ML estimates for known or invented materials (not simulated directly)

Q: What does ML-r²SCAN shifted to the HSE06 gap give for SrAlSiN3 in P-1?
A: The direct optical absorption onset E_onset at 1 μm⁻¹ is 4.96 eV.

Q: What does ML-r²SCAN+rVV10 shifted to the HSE06 gap give for LaAs2Te4 in Fdd2?
A: The direct optical absorption onset E_onset at 1 μm⁻¹ is 0.93 eV.

Task: estimate the ML-r²SCAN+rVV10 shifted to the HSE06 gap result for C4H32N2O20P4Zn in P-1.
Answer: direct optical absorption onset E_onset at 1 μm⁻¹ 7.86 eV

Q: What does ML-r²SCAN shifted to the HSE06 gap give for cesium rubidium plutonium oxide (Cs4RbPu3O12) in Immm, #71?
A: The direct optical absorption onset E_onset at 1 μm⁻¹ is 2.32 eV.

Q: What does ML-r²SCAN shifted to the HSE06 gap give for lutetium niobium oxide (LuNb7O12) in P21/c, #14?
A: The direct optical absorption onset E_onset at 1 μm⁻¹ is 1.27 eV.

Q: What does ML-r²SCAN shifted to the HSE06 gap give for indium barium protactinium oxide (InBa2PaO6) in C2/m, #12?
A: The direct optical absorption onset E_onset at 1 μm⁻¹ is 5.91 eV.

Q: What does ML-r²SCAN shifted to the HSE06 gap give for Rb2TlInF6 in P31m?
A: The direct optical absorption onset E_onset at 1 μm⁻¹ is 5.63 eV.

Task: estimate the ML-r²SCAN shifted to the HSE06 gap result for strontium barium uranium oxide (SrBaUO5) in P1, #1.
Answer: direct optical absorption onset E_onset at 1 μm⁻¹ 4.41 eV

Q: What does ML-r²SCAN shifted to the HSE06 gap give for thallium calcium protactinium oxide (Tl2CaPa2O7) in I4/mmm, #139?
A: The direct optical absorption onset E_onset at 1 μm⁻¹ is 4.57 eV.

Q: What does ML-r²SCAN shifted to the HSE06 gap give for magnesium hafnium fluoride (MgHf2F10) in C2/c, #15?
A: The direct optical absorption onset E_onset at 1 μm⁻¹ is 9.32 eV.

Task: estimate the ML-r²SCAN+rVV10 shifted to the HSE06 gap result for C4H12GaLi in P21/c, #14.
Answer: direct optical absorption onset E_onset at 1 μm⁻¹ 6.31 eV

Task: estimate the ML-r²SCAN+U shifted to the HSE06 gap result for CrF4 in C2/c.
Answer: direct optical absorption onset E_onset at 1 μm⁻¹ 3.55 eV